## SrCaZn (P21/c)
ML-r2SCAN meta-GGA results
interband ε2 (1.25 eV): 19

## Cl6H16N2P4Ti (Pnnm, No. 58)
ML-r²SCAN+rVV10 shifted to the HSE06 gap results
birefringence at 589 nm: 0.05

## NH4GeOCl3 (Pma2)
ML-r²SCAN+rVV10 shifted to the HSE06 gap results
onset of direct absorption at 10 per μm: 5.5 eV

## C3Li4Sc (R-3m, No. 166)
ML-r2SCAN meta-GGA results
lowest plasma frequency: 1.7 eV